# ML estimates for real and hypothetical materials

compound  symmetry  case  theory  E_vac − E_F [eV]
AlGa2Nb2N5  I4/mmm  (110) surface  ML-r2SCAN  3.5
hexagonal Hf2FePt3  P63/mmc  (11-22) slab  ML-r2SCAN  4.2
Au4TiRu5  Cmmm  (151) surface  ML-r2SCAN  4.9
orthorhombic La2Pt  Pnma  (001) slab  ML-r2SCAN  2.5
hexagonal Sr3In  P63/mmc  (10-10) slab  ML-r2SCAN+rVV10  2.6
orthorhombic Ge3P  Cmcm  (130) slab  ML-r2SCAN  4.8
tetragonal Lu5GeSe4  I4/m  (001) slab  ML-PBEsol  2.9
orthorhombic Bi2LiS  Cmcm  (001) slab  ML-r2SCAN  4.1
safflorite (cobalt diarsenide)  Pnnm  (110) slab  ML-r2SCAN  4.9
Pd3In2  R-3  (10-10) surface  ML-r2SCAN  4.5
cubic Nb24VGe6Ru  Pm-3m  (110) slab  ML-r2SCAN  3.8
tetragonal Mg3WN4  I4/mmm  (001) slab  ML-r2SCAN  3.7
rhombohedral Ta14AuS2  R-3  (01-12) slab  ML-r2SCAN  4.0
cubic KTlCu2F6  Fm-3m  (331) slab  ML-PBEsol  5.4
monoclinic MnTa2Se6  C2/m  (20-1) slab  ML-r2SCAN+rVV10  5.2
tetragonal TiGe8Ru2W  I4/mmm  (310) slab  ML-r2SCAN+rVV10  4.5